# Properties predicted by machine learning for materials that may not exist (not simulated directly)

formula  theory  unrelaxed work of separation W_sep [J m-2]
monolayer SnSe on Td-WTe2  ML-r2SCAN+rVV10  0.35
monolayer ZrSe2 on Ti(10-11)  ML-r2SCAN+rVV10  2.79
AuAl2(111) contact to monolayer BiOCl  ML-r2SCAN+rVV10  0.35
VTe2 contact to monolayer WS2  ML-r2SCAN+rVV10  0.29